Rough figures, taken from calculations and perturbed at random

When the phosphorus–oxygen complex (P_Si–O_i) in 4H-silicon carbide is calculated with approximate HSE06, the binding energy (positive means attraction) for P_Si^{•} + O_i^{×} -> (P_Si-O_i)^{•} is 0.35 eV. We ran approximate HSE06 on the gallium–silicon complex (Ga_Hf–Si_Hf) in monoclinic ordered Hf0.5Zr0.5O2 (#7) (an ordered alloy) (remark: the host may rearrange around Ga_Hf–Si_Hf(+1); the host may rearrange around Ga_Hf–Si_Hf(+2)) and found that its trap level Et − Ev (2+/+) is 0.99 eV. We ran approximate HSE06 on Zn on Al's site next to Zr on Al's site in wurtzite AlN (P63mc) and found that its trap level Et − Ev (+/0) is 1.04 eV. When the arsenic–tin complex (As_Si–Sn_Si) in α-quartz silica (#154) is calculated with approximate HSE06 (remark: the host may rearrange around As_Si–Sn_Si(-1)), the trap level Et − Ev (+/-) is 4.11 eV. When the carbon–nitrogen complex (C_O–N_O) in baddeleyite (zirconia) is calculated with approximate HSE06 (remark: a level of C_O–N_O may be missing), the binding energy (positive means attraction) for Fermi energy at the conduction band edge is -0.6 eV. When the fluorine–titanium complex (F_O–Ti_Al) in sapphire (alumina) is calculated with approximate HSE06, the binding energy (positive means attraction) for neutral pair from neutral constituents is 2.37 eV. When the aluminum–silicon complex (Al_Hf–Si_Hf) in monoclinic hafnium oxide (#14) is calculated with approximate HSE06, the binding energy (positive means attraction) for Fermi energy at mid-gap is 0.36 eV. We ran approximate r2SCAN on Br migration by the interstitial mechanism in Si (Fd-3m) (diamond-cubic, charge +1) (remark: The program warned of excitonic_instability at the lowest form or on the highest hop, so an electronic state may not be the lowest; At the highest saddle the closed shell isn't the lowest electronic state; If the spin changes on the way, to 2 unpaired electrons, the barrier in r2SCAN in the smaller cell could be as low as 1.60 eV) and found that its migration barrier in all three dimensions is 1.7 eV.